Properties predicted by machine learning for known or invented materials (not calculations)

Crystal, Symmetry, System, Functional, Remark, Result
GeAs2Se4, R-3m, Al on Ge's site, "an ML model of the study of a defect (r²SCAN+rVV10, against HSE06's band edges)", further charges may be stable, E_f(defect) at EF = (EV + EC)/2 for the most favorable chemical potentials 0.19 eV
ScPSe₃, P1̄, "P-site vacancy, at the defect's most favorable μ limit", ML-r²SCAN+rVV10 with HSE06 band edges, further charges may be stable, defect formation enthalpy with the Fermi energy at midgap 1.29 eV
Cs₄BaP₆O₁₈, C2/c, "Ba-site vacancy, at the defect's most favorable μ limit", ML-r²SCAN with HSE06 band edges, further charges may be stable, defect formation enthalpy with the Fermi energy at midgap 0.17 eV
MgBe₂Te₃, Cmc2₁, Cs-on-Be substitution, "an ML model of the study of a defect (r²SCAN, against HSE06's band edges, with one trapped carrier's self-interaction removed)", further charges may be stable, E_f(defect) at EF = (EV + EC)/2 for the most favorable chemical potentials 2.45 eV
ordered Sc₀.₁₂₅Ga₀.₈₇₅N, Cm, interstitial Cl, "an ML model of the study of a defect (r²SCAN, against HSE06's band edges)", further charges may be stable, E_f(defect) at EF = (EV + EC)/2 for the most favorable chemical potentials 7.06 eV
Cu₃TaTe₄, P4̄3m, "Ni-on-Cu substitution, at the defect's most favorable μ limit", ML-r²SCAN+rVV10 with HSE06 band edges, further charges may be stable, defect formation enthalpy with the Fermi energy at midgap 0.64 eV
ScVO4, I41/amd, C on O's site, "an ML model of the study of a defect (r²SCAN, against HSE06's band edges)", further charges may be stable, E_f(defect) at EF = (EV + EC)/2 for the most favorable chemical potentials 3.93 eV
ordered Ga₀.₅Al₀.₅P, R3m, "Zn-on-Ga substitution, at the defect's most favorable μ limit", ML-r²SCAN with HSE06 band edges, further charges may be stable, defect formation enthalpy with the Fermi energy at midgap 0.10 eV
NaP, P2₁2₁2₁, "N-on-P substitution, at the defect's most favorable μ limit", ML-r²SCAN with HSE06 band edges, further charges may be stable, defect formation enthalpy with the Fermi energy at midgap 1.79 eV
ScTaO₄, P2/c, "H-on-O substitution, at the defect's most favorable μ limit", ML-r²SCAN with HSE06 band edges, further charges may be stable, defect formation enthalpy with the Fermi energy at midgap 0.06 eV
Li₄Ca₂MgTi₂N₆, C2/m, "La-on-Ca substitution, at the defect's most favorable μ limit", ML-r²SCAN with HSE06 band edges, further charges may be stable, defect formation enthalpy with the Fermi energy at midgap -0.03 eV
Ag₂CdSnSe₃Te, Cm, "Cd-site vacancy, at the defect's most favorable μ limit", ML-r²SCAN+rVV10 with HSE06 band edges, further charges may be stable, defect formation enthalpy with the Fermi energy at midgap 1.20 eV
Sr₂AuP, P2₁/m, Ca-on-Au substitution, "an ML model of the study of a defect (r²SCAN+rVV10, against HSE06's band edges)", further charges may be stable, E_f(defect) at EF = (EV + EC)/2 for the most favorable chemical potentials 1.85 eV
AgMgGaSe₃, Cm, "Sr-on-Ag substitution, at the defect's most favorable μ limit", ML-r²SCAN+rVV10 with HSE06 band edges, further charges may be stable, defect formation enthalpy with the Fermi energy at midgap 1.61 eV
LuBiO3, C2/c, "Pb on Bi's site, in the growth that favours it most", ML-r²SCAN with HSE06 band edges, further charges may be stable, defect formation enthalpy with the Fermi energy at midgap 0.12 eV
ordered Ga₀.₅Al₀.₅N, P3m1, "Ag-on-Al substitution, at the defect's most favorable μ limit", ML-r²SCAN with HSE06 band edges, further charges may be stable, defect formation enthalpy with the Fermi energy at midgap 5.36 eV
Te(PO₃)₂, P2₁/c, "O self-interstitial, at the defect's most favorable μ limit", ML-r²SCAN with HSE06 band edges, further charges may be stable, defect formation enthalpy with the Fermi energy at midgap 1.69 eV
Ga₃PSe₂, R3m, "P-site vacancy, at the defect's most favorable μ limit", ML-r²SCAN+rVV10 with HSE06 band edges, further charges may be stable, defect formation enthalpy with the Fermi energy at midgap 2.14 eV
ordered In₀.₅Al₀.₅Sb, P4̄m2, Si-on-Sb substitution, "an ML model of the study of a defect (r²SCAN+rVV10, against HSE06's band edges)", further charges may be stable, E_f(defect) at EF = (EV + EC)/2 for the most favorable chemical potentials 0.41 eV
CuGe₁₂Si₁₆P₃, P1, interstitial H, "an ML model of the study of a defect (r²SCAN, against HSE06's band edges)", further charges may be stable, E_f(defect) at EF = (EV + EC)/2 for the most favorable chemical potentials 1.24 eV
RaPbSi2O6, C2/c, "Pb on O's site, in the growth that favours it most", ML-r²SCAN with HSE06 band edges, further charges may be stable, defect formation enthalpy with the Fermi energy at midgap 3.46 eV
ScSiTe₃, P3̄1m, "N-on-Te substitution, at the defect's most favorable μ limit", ML-r²SCAN+rVV10 with HSE06 band edges, further charges may be stable, defect formation enthalpy with the Fermi energy at midgap 2.54 eV
LiCa2YSe4, P2/m, "interstitial Mg, in the growth that favours it most", ML-r²SCAN with HSE06 band edges, further charges may be stable, defect formation enthalpy with the Fermi energy at midgap -0.02 eV
Sc₂O₃, Ia3̄, "Ga-on-Sc substitution, at the defect's most favorable μ limit", ML-r²SCAN with HSE06 band edges, further charges may be stable, defect formation enthalpy with the Fermi energy at midgap 0.52 eV
Ba₂SrO₃, Immm, "La-on-Ba substitution, at the defect's most favorable μ limit", ML-r²SCAN with HSE06 band edges, further charges may be stable, defect formation enthalpy with the Fermi energy at midgap -1.80 eV
SrCeO₃, Pm3̄m, "S-on-O substitution, at the defect's most favorable μ limit", ML-r²SCAN with HSE06 band edges, further charges may be stable, defect formation enthalpy with the Fermi energy at midgap 1.80 eV
CuHgAlSe₃, C222₁, interstitial Mg, "an ML model of the study of a defect (r²SCAN+rVV10, against HSE06's band edges)", further charges may be stable, E_f(defect) at EF = (EV + EC)/2 for the most favorable chemical potentials 1.79 eV
Ba₂HfO₄, I4/mmm, "Pm-on-Ba substitution, at the defect's most favorable μ limit", ML-r²SCAN with HSE06 band edges, further charges may be stable, defect formation enthalpy with the Fermi energy at midgap -0.63 eV
Ba₂LaSbO₆, R3̄, "Ce-on-La substitution, at the defect's most favorable μ limit", ML-r²SCAN with HSE06 band edges, further charges may be stable, defect formation enthalpy with the Fermi energy at midgap -0.19 eV
Cu₂ZnGeSe₄, I4̄2m, "Sb-on-Ge substitution, at the defect's most favorable μ limit", ML-r²SCAN with HSE06 band edges, further charges may be stable, defect formation enthalpy with the Fermi energy at midgap 1.08 eV
SiS₂, I4̄2d, "In-on-Si substitution, at the defect's most favorable μ limit", ML-r²SCAN with HSE06 band edges, further charges may be stable, defect formation enthalpy with the Fermi energy at midgap 0.50 eV
Sm₄Ge₃S₁₂, R3c, "S-site vacancy, at the defect's most favorable μ limit", ML-r²SCAN with HSE06 band edges, further charges may be stable, defect formation enthalpy with the Fermi energy at midgap 1.03 eV